δ-NbN(100) grown on tetragonal Nb3Si2(111) by ML-r2SCAN+rVV10 → smallest cross-interface atomic separation 2.03 angstrom
cubic ZrOS(100) grown on rhombohedral NaScO2(10-14) by ML-r2SCAN+rVV10 → smallest cross-interface atomic separation 2.07 angstrom
tetragonal LiOH(001) grown on fcc Ag(111) by ML-r2SCAN+rVV10 → smallest cross-interface atomic separation 2.42 angstrom
R-3m RbDyS2(0001) on P3121 AlAsO4(01-12), fit 2 by ML-r2SCAN+rVV10 → smallest cross-interface atomic separation 2.81 angstrom
trigonal La2O2S(0001) grown on orthorhombic BaZnF4(010) by ML-r2SCAN+rVV10 → smallest cross-interface atomic separation 2.39 angstrom
β-PbF2(111) grown on tetragonal Tb2O2Te(102), lattice match 2 by ML-r2SCAN+rVV10 → smallest cross-interface atomic separation 2.25 angstrom
rhombohedral RbHoO2(0001) grown on orthorhombic AuSn4(001) by ML-r2SCAN+rVV10 → smallest cross-interface atomic separation 3.68 angstrom
scheelite CaWO4(001) grown on cubic GaP(110) by ML-r2SCAN+rVV10 → smallest cross-interface atomic separation 2.03 angstrom